Estimates for ideal, clean interfaces

## PbFCl-type BaHCl(001) on top of orthorhombic AgCu2PS4(010)
surrogate r2SCAN+rVV10 results
interfacial work of separation: 0.3 J m-2

## hexagonal Ta3AlC2(0001) on top of monoclinic NbAs2(10-1)
surrogate r2SCAN+rVV10 results
interfacial work of separation: 3.2 J m-2

## R-3m PtTe(0001) on P-3m1 MgBr2(0001)
surrogate r2SCAN+rVV10 results
remark: this method failed a lab check: work of separation
interfacial work of separation: 0.2 J m-2

## orthorhombic AuSn4(010) on top of tetragonal TiAl(110)
surrogate r2SCAN+rVV10 results
interfacial work of separation: 2.4 J m-2

## Pm-3m TmAu(110) on P4/mbm Hf3Si2(100)
surrogate r2SCAN+rVV10 results
interfacial work of separation: 2.8 J m-2

## cubic CoSi(110) on top of trigonal TiSe2(0001)
surrogate r2SCAN+rVV10 results
interfacial work of separation: 0.7 J m-2

## hexagonal YCu5(10-10) on top of orthorhombic NiGe(011)
surrogate r2SCAN+rVV10 results
interfacial work of separation: 2.6 J m-2

## fcc Co(100) on top of rhombohedral BaSnF6(01-12)
surrogate r2SCAN+rVV10 results
remark: this method failed a lab check: work of separation
interfacial work of separation: 0.4 J m-2